Rough figures, taken from calculations and perturbed at random.

Method: approximate HSE06 hybrid DFT; property: migration barrier for 3D diffusion; structure: He diffusing interstitially in anatase titanium(IV) oxide (q = 0); value: about 0.0 eV.
The entry for Pd diffusing interstitially in hexagonal boron nitride (q = 0) records the approximate r2SCAN meta-GGA migration energy in the (0 0 1) plane as 0.01 eV.
Within the approximate HSE06 hybrid DFT approximation, the migration barrier height along [0 1 0] for Co diffusing interstitially in orthorhombic yttrium(III) fluoride (q = 0, unpaired electrons: 1) takes the value 0.27 eV.
Result for Zr diffusing interstitially in aluminium arsenide (q = +1, unpaired electrons: 3) (remark: If the spin changes on the way, to 1 unpaired electrons, the barrier in r2SCAN could be as low as 1.82 eV), approximate r2SCAN meta-GGA level, migration barrier for 3D diffusion: about 2.46 eV.
Evaluating the migration energy in the (0 0 1) plane for vacancy-mediated Zr diffusion on the Y sublattice in rhombohedral yttrium oxide fluoride (q = -2) (remark: In r2SCAN the search met a form with two or more host atoms on other elements' sites, 3.0 eV under the path's top) with approximate r2SCAN meta-GGA gives 3.42 eV.
The approximate HSE06 hybrid DFT data give the migration barrier height along [0 0 1] for vacancy-mediated S diffusion on the O sublattice in α-quartz germanium oxide (q = 0) (remark: The program warned of excitonic_instability at the lowest form or on the highest hop, so an electronic state may not be the lowest; At the highest saddle the closed shell isn't the lowest electronic state) as 3.4 eV.
The migration barrier for 3D diffusion for Ar diffusing interstitially in rhombohedral lithium metatantalate (q = 0), according to approximate HSE06 hybrid DFT, is 2.22 eV.
According to approximate HSE06 hybrid DFT, the migration barrier height along [0 0 1] for Ag migration by the interstitial mechanism in SnO2 (P42/mnm, rutile, charge +1) equals about 0.09 eV.
Modelling Br migration by the interstitial mechanism in HfZrO4 (Pc, ordered ferroelectric, charge -1) (remark: In r2SCAN a form with the displaced host atom further from the guest, or the host further rearranged, lies up to 0.6 eV below the lowest compact form) with approximate r2SCAN meta-GGA, one finds that the migration barrier height along [1 0 0] is 1.4 eV.
In the approximate r2SCAN meta-GGA description of Li diffusing interstitially in gallium mononitride (q = +1), the migration barrier height along [0 0 1] is about 0.77 eV.
The approximate r2SCAN meta-GGA value of the migration energy in the (0 0 1) plane for Ag diffusing interstitially in aluminium nitride (q = +1) is about 1.3 eV.
As for vacancy-mediated Sn diffusion on the La sublattice in hexagonal lanthanum(III) oxide (q = -2), the migration energy in the (0 0 1) plane with approximate r2SCAN meta-GGA comes out at about 1.06 eV.
The approximate r2SCAN meta-GGA data give the migration barrier height along [0 0 1] for N diffusing interstitially in rutile tin(IV) oxide (q = +3) as about 0.95 eV.
Modelling P migration by the vacancy mechanism in Si3N4 (P63/m, β-phase, on N's site, paired with a vacancy of N, charge +1) (remark: At the highest saddle the closed shell isn't the lowest electronic state) with approximate HSE06 hybrid DFT, one finds that the migration barrier height along [0 0 1] is about 5.51 eV.
